Approximate values from a learned model (not calculations):

compound; space group; system; functional; result
Ba2Mg4C9(001) surface; C2/m, monoclinic; -; an ML model of the study of adsorption in HSE06+D4 (starting from r2SCAN's structures); E_ads(O) from HSE06+D4 -0.03 eV
Ba3MgRuIrO9(0001) surface; P-3m1, trigonal; -; an ML model of the study of adsorption in HSE06 (starting from r2SCAN's structures); ΔE_H* (HSE06) -1.29 eV
La2Sc2SGeO(001) surface; C2/m, monoclinic; -; ML-RPBE; E_ads(H) from RPBE -0.56 eV
TiMn3(0001) surface; P3m1, trigonal; -; ML-r²SCAN; E_ads(H) from r2SCAN -0.89 eV
Y3Zn4Si4Pd8(001) surface; P4mm, tetragonal; -; ML-RPBE; E_ads(H) from RPBE -0.20 eV
Pd3Se4(110) surface; Fd-3m, cubic; -; ML-r²SCAN; E_ads(H) from r2SCAN -0.11 eV
Sn(SCBr)F(10-12) surface; P6_3mc, hexagonal; -; ML-RPBE; E_ads(H) from RPBE 0.76 eV
RhPt2Pd2(001) surface; I4/mmm, tetragonal; -; ML-r²SCAN; E_ads(O) from r2SCAN 1.35 eV
Ni2ZnAl(110) surface; Fm-3m, cubic; -; an ML model of the study of adsorption in HSE06 (starting from r2SCAN's structures); E_ads of COOH (HSE06) -1.16 eV
Ti2Cr2Si2Ge; I4mm; (110) surface; an ML model of the study of adsorption in HSE06 (starting from r2SCAN+rVV10's structures); ΔE_C* (HSE06) 1.75 eV
TiTe3(111) surface; Cmcm, orthorhombic; -; ML-r²SCAN; E_ads(H) from r2SCAN 0.32 eV
Zn4MoHf2Si(100) surface; I4/mcm, tetragonal; -; ML-r²SCAN; *H2O adsorption energy ΔE from r2SCAN -1.02 eV
Zr2C(100) surface; Pnma, orthorhombic; -; ML-RPBE; E_ads(H) from RPBE -1.19 eV
Bi2Fe4S9(010) surface; Pbam, orthorhombic; -; ML-r²SCAN; E_ads(N) from r2SCAN 1.71 eV
CaLa2Te3; Immm; (010) surface; ML-RPBE; adsorption energy of OH calculated with the RPBE functional -1.26 eV
Nb2O5; Fm-3m; (100) surface; an ML model of the study of adsorption in HSE06 (starting from r2SCAN's structures); ΔE_H* (HSE06) -0.33 eV
TaMnSi2(011) surface; Cmcm, orthorhombic; -; ML-BEEF-vdW, on RPBE's structures; ΔE_ads of O* (DFT, BEEF-vdW) -1.25 eV
LiNi2B2(112) surface; I4/mmm, tetragonal; -; ML-RPBE; adsorption energy of OOH calculated with the RPBE functional 2.74 eV
ThNI(001) surface; P4/nmm, tetragonal; -; an ML model of the study of adsorption in HSE06 (starting from r2SCAN+rVV10's structures); ΔE_H* (HSE06) 2.26 eV
ZrTa3C4(111) surface; C2/m, monoclinic; -; ML-r²SCAN; E_ads(H) from r2SCAN -0.16 eV
In7AsP6; Cmc21; (010) surface; an ML model of the study of adsorption in HSE06 (starting from r2SCAN's structures); ΔE_O* (HSE06) 1.12 eV
La2Zr2N3(31-1) surface; C2/m, monoclinic; -; an ML model of the study of adsorption in HSE06 (starting from r2SCAN's structures); ΔE_H* (HSE06) -1.04 eV
La3Pt8Ga3(001) surface; C2/m, monoclinic; -; ML-RPBE; E_ads(N) from RPBE 0.68 eV
NiSb(110) surface; Pm-3m, cubic; -; ML-RPBE; adsorption energy of CO calculated with the RPBE functional -0.82 eV